At the ML-r2SCAN+rVV10 with HSE06 band edges level, Na(110) bonded to AlN(112̄0) shows a φBn of 2.30 eV.
At the ML-r2SCAN+rVV10 with HSE06 band edges level, Ti(0001) bonded to Si₂N₂O(110) shows a φBn of 3.30 eV.
At the ML-r2SCAN+rVV10 with HSE06 band edges level, Ni(001) bonded to MgWO₄(1̄11) shows a φBn of 0.94 eV.
At the ML-r2SCAN+rVV10 with HSE06 band edges level, AgMg(110) bonded to BaWO₄(101) shows a φBn of 1.56 eV.
According to ML-r2SCAN+rVV10 with HSE06 band edges, TiAl(101) bonded to ZnGa₂O₄(001) has a φBn of 0.27 eV.
At the ML-r2SCAN+rVV10 with HSE06 band edges level, Ga(010) bonded to YVO₄(100) shows a φBn of 0.30 eV.
At the ML-r2SCAN+rVV10 with HSE06 band edges level, Bi(0001) bonded to Sr-terminated SrZrO₃(010) shows a φBn of 3.04 eV.
According to ML-r2SCAN+rVV10 with HSE06 band edges, CuZn(110) bonded to SnO₂(100) has a φBn of -0.40 eV.